Surrogate-model predictions

## Pnma BaCl2(001) on R-3 ZnPtF6(01-12)
ML-estimated r2SCAN+rVV10 results
work of separation (WoS): 0.4 J/m2

## Th2N2Te(102) (I4/mmm) on a NaLuS2(10-14) (R-3m) substrate
ML-estimated r2SCAN+rVV10 results
work of separation (WoS): 0.9 J/m2

## Th(100) (Fm-3m) on a LaTe(100) (Fm-3m) substrate
ML-estimated r2SCAN+rVV10 results
work of separation (WoS): 1.2 J/m2

## I4/mmm In(001) on P21/c GeS2(001)
ML-estimated r2SCAN+rVV10 results
remark: this method failed a lab check: work of separation
work of separation (WoS): 0.3 J/m2

## Co2MnGa(111) (Fm-3m) on a La2O3(0001) (P-3m1) substrate
ML-estimated r2SCAN+rVV10 results
remark: this method failed a lab check: work of separation
work of separation (WoS): 2.1 J/m2

## Li2PdO2(001) (Immm) on a Ba2ZnO3(001) (C2/c) substrate
ML-estimated r2SCAN+rVV10 results
work of separation (WoS): 0.8 J/m2

## ZrAl3(001) (I4/mmm) on a Bi2TeO5(100) (Aem2) substrate
ML-estimated r2SCAN+rVV10 results
remark: this method failed a lab check: work of separation
work of separation (WoS): 1 J/m2

## Cu2HgSiTe4(001) (I-42m) on a KLaS2(10-14) (R-3m) substrate
ML-estimated r2SCAN+rVV10 results
work of separation (WoS): 0.6 J/m2

## NiSi(001) (Pnma) on a LuS(100) (Fm-3m) substrate
ML-estimated r2SCAN+rVV10 results
work of separation (WoS): 1.9 J/m2

## LaRh(001) (Cmcm) on a CaSnO3(001) (Pnma) substrate
ML-estimated r2SCAN+rVV10 results
remark: this method failed a lab check: work of separation
work of separation (WoS): 2.3 J/m2

## RuO2(100) (P42/mnm) on a TiC(100) (Fm-3m) substrate
ML-estimated r2SCAN+rVV10 results
work of separation (WoS): 2.4 J/m2

## TiAl(101) deposited on Ta2Si(101) (CuAl2 type)
ML-estimated r2SCAN+rVV10 results
remark: this method has passed no lab check, and failed one on pairs that react
interfacial cleavage energy: 3.7 J/m2

## TaC(100) (Fm-3m) on a Ba3In2O6(001) (I4/mmm) substrate
ML-estimated r2SCAN+rVV10 results
remark: this method failed a lab check: work of separation
work of separation (WoS): 1.1 J/m2

## P4/mmm SrNb4O6(001) on Pm-3m ScPd3(110)
ML-estimated r2SCAN+rVV10 results
work of separation (WoS): 1.7 J/m2

## Sn(110) (I41/amd) on a TaVO5(100) (Pnma) substrate
ML-estimated r2SCAN+rVV10 results
remark: this method failed a lab check: work of separation
work of separation (WoS): 0.4 J/m2

## CaZrO3(100) (Pnma) on an OsSb2(110) (Pnnm) substrate
ML-estimated r2SCAN+rVV10 results
work of separation (WoS): 0.6 J/m2

## NiSi(111) (Pnma) on an YH2(111) (Fm-3m) substrate
ML-estimated r2SCAN+rVV10 results
work of separation (WoS): 2.5 J/m2

## HfTe2(0001) (P-3m1) on a Ge(110) (Fd-3m) substrate
ML-estimated r2SCAN+rVV10 results
remark: this method failed a lab check: work of separation
work of separation (WoS): 0.3 J/m2

## TiN(100) (Fm-3m) on a Ta5B6(111) (Cmmm) substrate
ML-estimated r2SCAN+rVV10 results
work of separation (WoS): 2 J/m2

## P6/mmm LaZn5(0001) on Fm-3m CoSi2(110)
ML-estimated r2SCAN+rVV10 results
work of separation (WoS): 2.7 J/m2

## Co(0001) (P63/mmc) on an Ir3Si(001) (I4/mcm) substrate
ML-estimated r2SCAN+rVV10 results
work of separation (WoS): 4.7 J/m2

## Zr(0001) (P63/mmc) on a Ta2O5(100) (C2/c) substrate
ML-estimated r2SCAN+rVV10 results
remark: this method failed a lab check: work of separation
work of separation (WoS): 3.2 J/m2

## HoMg(100) (Pm-3m) on a SrTiO3(100) (Pm-3m) substrate
ML-estimated r2SCAN+rVV10 results
remark: this method failed a lab check: work of separation
work of separation (WoS): 3.6 J/m2

## Fm-3m ThO2(110) on P63mc ZnO(11-20)
ML-estimated r2SCAN+rVV10 results
work of separation (WoS): 1.2 J/m2

## Cu(001) deposited on TiO2(100) (rutile structure)
ML-estimated r2SCAN+rVV10 results
remark: this method failed a lab check: a work of adhesion's change between two substrates
interfacial cleavage energy: 0.9 J/m2

## Pt(111) (Fm-3m) on a Rb2PtS2(001) (Immm) substrate
ML-estimated r2SCAN+rVV10 results
remark: this method failed a lab check: work of separation
work of separation (WoS): 0.7 J/m2

## Ce(111) on Mo2N(100) (anti-anatase structure)
ML-estimated r2SCAN+rVV10 results
remark: this method has passed no lab check, and failed one on pairs that react
interfacial cleavage energy: 3.2 J/m2

## 6H SiC(0001)B on a GdVO4(110) (I41/amd) substrate
ML-estimated r2SCAN+rVV10 results
work of separation (WoS): 1.8 J/m2

## Na(110) (Im-3m) on a Ho(10-10) (P63/mmc) substrate
ML-estimated r2SCAN+rVV10 results
work of separation (WoS): 1 J/m2

## P-6m2 GaSe(0001) on I41/amd TbVO4(110)
ML-estimated r2SCAN+rVV10 results
work of separation (WoS): 0.2 J/m2

## Nb(110) (Im-3m) on a PrScO3(001) (Pnma) substrate
ML-estimated r2SCAN+rVV10 results
remark: this method failed a lab check: work of separation
work of separation (WoS): 2.2 J/m2

## P63/mmc Zr3Al3C5(0001) on P-6m2 MoP(0001)
ML-estimated r2SCAN+rVV10 results
work of separation (WoS): 5.3 J/m2